{"compound": "Pt4NbY2Ge3", "space_group": "P-4m2, No. 115", "method": "ML-r2SCAN", "width of the photon-energy range with hyperbolic dispersion [eV]": 0.000}
{"compound": "TaCu5Zr6", "space_group": "Immm, No. 71", "method": "ML-r2SCAN", "width of the photon-energy range with hyperbolic dispersion [eV]": 0.000}
{"compound": "SnMo5B2", "space_group": "I4/mcm, No. 140", "method": "ML-r2SCAN", "width of the photon-energy range with hyperbolic dispersion [eV]": 0.000}
{"compound": "Fe18Y3As18P2", "space_group": "Pc, No. 7", "method": "ML-r2SCAN", "width of the photon-energy range with hyperbolic dispersion [eV]": 0.000}
{"compound": "AuHfGe4", "space_group": "Cmmm, No. 65", "method": "ML-r2SCAN", "width of the photon-energy range with hyperbolic dispersion [eV]": 0.000}
{"compound": "Au3Ca2Si", "space_group": "Cm, No. 8", "method": "ML-r2SCAN", "width of the photon-energy range with hyperbolic dispersion [eV]": 0.000}
{"compound": "Pd2VO", "space_group": "Pmmn, No. 59", "method": "ML-r2SCAN", "width of the photon-energy range with hyperbolic dispersion [eV]": 0.027}
{"compound": "Zn8Pt", "space_group": "I4/mmm", "method": "ML-r2SCAN", "width of the photon-energy range with hyperbolic dispersion [eV]": 0.000}
{"compound": "Ca3Au2In9", "space_group": "Immm", "method": "ML-r2SCAN", "width of the photon-energy range with hyperbolic dispersion [eV]": 0.000}
{"compound": "Pt5Ni8ZnSr", "space_group": "P-6m2, No. 187", "method": "ML-r2SCAN", "width of the photon-energy range with hyperbolic dispersion [eV]": 0.000}
{"compound": "Ag3In3Al3Nb5Zr4", "space_group": "Pmmm, No. 47", "method": "ML-r2SCAN", "width of the photon-energy range with hyperbolic dispersion [eV]": 0.000}
{"compound": "ZnAu3Ca3", "space_group": "Cmcm, No. 63", "method": "ML-r2SCAN", "width of the photon-energy range with hyperbolic dispersion [eV]": 0.000}